# A fitted model's guesses for possibly hypothetical materials (not simulated directly)

Compound; Space group; Method; Young's modulus E [GPa]
Zr4MnNbCoSbRh2; F-43m; ML-r2SCAN; 163
monoclinic Sc2CoP; P21/m; ML-r2SCAN; 164
rhombohedral Na2Ca3Br8; R-3m; ML-r2SCAN; 18.7
LiTaGe2N4; P3m1; ML-r2SCAN; 172